| Crystal | Space group | System | Method | Adsorption energy of N by RPBE [eV] |
|---|---|---|---|---|
| Ru4Cd | I4/m | (121) face | ML-RPBE | -0.64 |